Properties predicted by machine learning for known or invented materials:

compound	symmetry	method	remark	result
Ge/Si0.5625Ge0.4375 heterostructure grown on Si0.25Ge0.75(001)	-	ML-HSE06 with spin–orbit coupling	this method failed a lab check	electron barrier from the first layer into the second -0.36 eV
Ni2FeV3Al3Te10O5	R3m	ML-r²SCAN+U	without LO-TO splitting	top optical phonon 689 cm⁻¹